compound & symmetry & functional & absorptance averaged over the solar spectrum in the opaque limit [%] \\
\hline
LaZn & Pnma & ML-DFT-r2SCAN & 35.0 \\